Estimates, from a fitted model

Columns: ML-estimated forbidden gap [electron-volts]; ML-estimated bulk modulus [gigapascals]; ML-estimated volume per atom [Å³]; ML-estimated formation energy [eV/at.]; ML-estimated melting point T_m [K]
tetragonal Zn₀.₈₂Cd₂.₁₈P₂ [No. 137] is 0.88, 66, 21.6, -0.26, 1117
MgK₂S₂O₈ is 7.61, 41, 14.08, -2.19, 1056
Al0.64In0.13Ga0.207B0.023N is 4.17, 190, 11.10, -1.20, 2126
Ba₅(La₇O₁₃)₂ is 4.89, 90, 17.58, -3.54, 2358
Ba₅Re₃BrO₁₈ is 2.71, 63, 15.91, -2.31, 1425
hexagonal F₁.₁H₀.₉ [No. 194] is 11.68, 7.0, 10.19, -1.60, 131
HfSe₁.₄S₀.₆ is 1.33, 37, 24.1, -1.57, 1637
monoclinic Sr₂Bi₂S₃O₂ [No. 14] is 1.81, 46, 22.8, -1.65, 1302